Estimates for ideal, clean interfaces

Crystal	Theory	Remark	Work per unit area to separate the interface into two free surfaces [J m-2]
TaNi3(100)/Nb2C(100) junction	ML-r2SCAN+rVV10	-	4.21
PtSe2(0001)/NaF(100) junction	ML-r2SCAN+rVV10	this method failed a lab check: work of separation	0.27
Ni3Si(100)/CoAl(100) junction	ML-r2SCAN+rVV10	-	5.06
SnSb2Te4(0001)/KBrO3(11-20) junction	ML-r2SCAN+rVV10	-	0.22
Ag3Sn(100)/Pt2Si3(0001) junction	ML-r2SCAN+rVV10	-	1.9
P42/mnm IrO2(110) on R-3m CuInO2(01-12)	ML-r2SCAN+rVV10	this method failed a lab check: work of separation	2.37
Pd3S(111)/MgI2(0001) junction	ML-r2SCAN+rVV10	this method failed a lab check: work of separation	0.49
Li2Se(111)/t-ZrO2(100) junction	ML-r2SCAN+rVV10	-	1.25
Pm-3m FeRh(110) on I4/mmm La2BiO2(103)	ML-r2SCAN+rVV10	-	1.85
ThNi2(10-11)/YPt2(110) junction	ML-r2SCAN+rVV10	-	3.44
CoGe2(111)/Ir3Si(110) junction	ML-r2SCAN+rVV10	-	4.33
MgTe(11-20)/BeSe(110) junction	ML-r2SCAN+rVV10	-	0.21
I4/mmm NbPd3(112) on Fm-3m Rh(100)	ML-r2SCAN+rVV10	-	4.63
P63/mmc Ti(0001) on P63/mmc RhTe(10-10)	ML-r2SCAN+rVV10	-	3.45
ScPd3(111)/LaRh(001) junction	ML-r2SCAN+rVV10	-	2.61
R-3m KErS2(0001) on P4mm BaTiO3(100)	ML-r2SCAN+rVV10	-	0.59